Machine-learning estimates, not calculations

{"formula": "wurtzite GaN", "sg": "P63mc", "case": "Li on Ga's site next to Y on Ga's site", "xc": "ML-predicted HSE06", "binding energy of the complex ((Li_Ga–Y_Ga)^-2 from Li_Ga^-2 + Y_Ga^0, energy released on pairing) [eV]": 0.16}
{"formula": "α-aluminum(III) oxide", "case": "Ti_Al-Mn_Al pair", "xc": "ML-predicted HSE06", "binding energy of the complex ((Mn_Al–Ti_Al)^+3 from Mn_Al^+2 + Ti_Al^+1, energy released on pairing) [eV]": -0.81}
{"formula": "4H-carborundum", "case": "Cl_i-Sc_Si pair", "xc": "estimated HSE06", "remark": "shallow levels aren't counted", "(0/−2) thermodynamic transition level above the valence band edge [eV]": 2.81}
{"formula": "diamond-cubic germanium", "sg": "Fd-3m, #227", "case": "vanadium at an interstitial site next to Cu at an interstitial site", "xc": "ML-estimated HSE06", "remark": "shallow levels aren't counted", "(+2/+1) thermodynamic transition level below the conduction band edge [eV]": 0.42}
{"formula": "hafnium(IV) silicate", "sg": "I41/amd, #141", "case": "Sc_Si-F_O pair", "xc": "ML-estimated HSE06", "binding energy of the complex ((F_O–Sc_Si)^+1 from F_O^+1 + Sc_Si^0, energy released on pairing) [eV]": 0.83}
{"formula": "monoclinic HfO2", "sg": "P21/c", "case": "In on Hf's site next to interstitial C", "xc": "ML-predicted HSE06", "binding energy of the complex (n-type limit, EF = Ec, energy released on pairing) [eV]": -0.44}
{"formula": "2H-moly disulfide", "case": "Cu_Mo-C_S pair", "xc": "ML-predicted HSE06", "binding energy of the complex (neutral pair from neutral constituents, energy released on pairing) [eV]": 1.11}
{"formula": "rocksalt magnesium monoxide", "case": "Fe–vacancy pair moving on the Mg sublattice, doubly negative", "xc": "ML-r²SCAN", "migration barrier [eV]": 2.05}
{"formula": "diamond-cubic elemental silicon", "case": "Zr hopping between interstitial positions, net charge 0", "xc": "ML-HSE06", "migration barrier [eV]": 2.21}
{"formula": "GaP", "sg": "F-43m", "case": "As migration by the interstitial mechanism, zinc-blende, charge -1", "xc": "ML-estimated r²SCAN", "migration barrier [eV]": 0.82}
{"formula": "SnO2", "sg": "P42/mnm", "case": "Fe migration by the vacancy mechanism, rutile, on Sn's site, paired with a vacancy of Sn, charge -4", "xc": "surrogate HSE06", "migration barrier [eV]": 2.5}
{"formula": "zincblende indium monophosphide", "sg": "F-43m, #216", "case": "H_i-Cl_P pair", "xc": "estimated HSE06", "binding energy of the complex (p-type limit, EF = Ev, energy released on pairing) [eV]": -0.5}
{"formula": "hexagonal lanthanum sesquioxide", "case": "Se–vacancy pair moving on the O sublattice, net charge 0", "xc": "ML-predicted r²SCAN", "migration barrier [eV]": 2.93}
{"formula": "C-type scandium sesquioxide", "case": "Mn_i-Y_Sc pair", "xc": "ML-HSE06", "binding energy of the complex (EF = Ev + Eg/2, energy released on pairing) [eV]": 0.19}
{"formula": "ordered Hf0.5Zr0.5O2", "sg": "Pc, #7", "case": "Lu_Zr-C_Hf pair, chemically ordered alloy", "xc": "ML-predicted HSE06", "binding energy of the complex ((C_Hf–Lu_Zr)^-1 from C_Hf^0 + Lu_Zr^-1, energy released on pairing) [eV]": 0.48}
{"formula": "ordered zincblende Si0.5Ge0.5", "case": "O hopping between interstitial positions, doubly negative", "xc": "ML-r²SCAN", "migration barrier [eV]": 1.85}
{"formula": "tetragonal strontium titanium trioxide", "case": "P hopping between interstitial positions, singly positive", "xc": "estimated r²SCAN", "migration barrier [eV]": 1.24}
{"formula": "cubic zinc monosulfide", "case": "Mg_Zn-Al_Zn pair", "xc": "ML-HSE06", "binding energy of the complex (neutral pair from neutral constituents, energy released on pairing) [eV]": 0.06}
{"formula": "monoclinic zirconium(IV) oxide", "case": "N_O-C_Zr pair", "xc": "ML-estimated HSE06", "binding energy of the complex ((C_Zr–N_O)^+4 from C_Zr^0 + N_O^+4, energy released on pairing) [eV]": 3.08}
{"formula": "beta-trisilicon tetranitride", "case": "C_i-O_N pair", "xc": "ML-predicted HSE06", "binding energy of the complex ((O_N–C_i)^-1 from O_N^+1 + C_i^-2, energy released on pairing) [eV]": 3.63}
{"formula": "wurtzite aluminium nitride", "sg": "P63mc, #186", "case": "Sc_Al-Nb_Al pair", "xc": "ML-predicted HSE06", "binding energy of the complex ((Nb_Al–Sc_Al)^-2 from Nb_Al^-2 + Sc_Al^0, energy released on pairing) [eV]": 0.58}
{"formula": "Ni", "sg": "Fm-3m", "case": "Se migration by the vacancy mechanism, fcc, on Ni's site, paired with a vacancy of Ni", "xc": "surrogate r²SCAN", "migration barrier [eV]": 1.25}
{"formula": "bulk 2H-tungsten(IV) sulfide", "case": "Li hopping between interstitial positions, singly positive", "xc": "ML-r²SCAN", "migration barrier [eV]": 0.65}
{"formula": "rutile titanium(IV) oxide", "case": "N_i-Fe_i pair", "xc": "surrogate HSE06", "binding energy of the complex ((Fe_i–N_i)^+4 from Fe_i^+2 + N_i^+2, energy released on pairing) [eV]": 0.15}
{"formula": "NiSi", "sg": "Pnma", "case": "In migration by the vacancy mechanism, orthorhombic, on Ni's site, paired with a vacancy of Ni", "xc": "surrogate r²SCAN", "migration barrier [eV]": 2.61}
{"formula": "cubic diamond (carbon)", "case": "Cu_C-Be_C pair", "xc": "ML-HSE06", "binding energy of the complex (EF = Ev + Eg/2, energy released on pairing) [eV]": 3.15}
{"formula": "alpha-calcium difluoride", "case": "Li_i-In_Ca pair", "xc": "ML-predicted HSE06", "binding energy of the complex ((In_Ca–Li_i)^-2 from In_Ca^-1 + Li_i^-1, energy released on pairing) [eV]": 0.31}
{"formula": "wurtzite beryllium monoxide", "case": "W_Be-N_O pair", "xc": "estimated HSE06", "binding energy of the complex (neutral pair from neutral constituents, energy released on pairing) [eV]": 5.04}
{"formula": "bixbyite yttrium sesquioxide", "case": "Te hopping between interstitial positions, net charge 0", "xc": "ML-estimated HSE06", "migration barrier [eV]": 1.08}
{"formula": "2H-tungsten(IV) selenide", "case": "Na_i-Be_i pair", "xc": "estimated HSE06", "remark": "shallow levels aren't counted", "(+2/+1) thermodynamic transition level below the conduction band edge [eV]": 0.82}
{"formula": "low quartz (silicon(IV) oxide)", "case": "Be_i-Hf_Si pair", "xc": "surrogate HSE06", "binding energy of the complex (EF = Ev + Eg/2, energy released on pairing) [eV]": 0.35}
{"formula": "zincblende gallium(III) antimonide", "case": "Ti hopping between interstitial positions, doubly positive", "xc": "ML-estimated r²SCAN", "migration barrier [eV]": 1.22}